orthorhombic Ca₂SnO₄(010) with a fluorite-type PtIn₂(111) overlayer | ML-r2SCAN+rVV10 with HSE06 band edges (remark: this method failed a lab check) | n-type SBH: 1.27 eV
CaFe2O4-type SrY₂O₄(001) with a rhombohedral PdCoO₂(0001) overlayer | ML-r2SCAN+rVV10 with HSE06 band edges (remark: this method failed a lab check) | n-type SBH: 2.23 eV
rhombohedral Bi₂GeTe₄(0001) with a tetragonal MoSi₂(001) overlayer | ML-r2SCAN+rVV10 with HSE06 band edges (remark: this method failed a lab check) | n-type SBH: -0.43 eV
Pm-3m YZn(111) on Fm-3m CaF2(111), fit 2 | ML-r2SCAN+rVV10 with HSE06 band edges (remark: this method failed a lab check) | n-type SBH: 1.98 eV
tetragonal CaHI(001) with a hexagonal Mg(10-11) overlayer | ML-r2SCAN+rVV10 with HSE06 band edges (remark: this method failed a lab check) | n-type SBH: 0.80 eV
rhombohedral MoS₂(0001) with a monoclinic HfTe₃(101) overlayer | ML-r2SCAN+rVV10 with HSE06 band edges (remark: this method failed a lab check) | n-type SBH: 0.64 eV
monoclinic Bi₂Se₃O₁₀(110) with a tetragonal ZrSiSe(001) overlayer | ML-r2SCAN+rVV10 with HSE06 band edges (remark: this method failed a lab check) | n-type SBH: 1.28 eV
cubic Li₂Se(110) with a cubic TiN(100) overlayer | ML-r2SCAN+rVV10 with HSE06 band edges (remark: this method failed a lab check) | n-type SBH: 1.20 eV